Estimates for ideal, clean interfaces

aluminum phosphide (100) [F-43m] on Sr<sub>2</sub>ZnN<sub>2</sub>(001) [I4/mmm]; estimated r²SCAN+rVV10; interfacial work of separation: 1.91 J/m^2
chromium(110) [Im-3m] on titanium monosilicide (110) [Pnma]; estimated r²SCAN+rVV10; interfacial work of separation: 3.29 J/m^2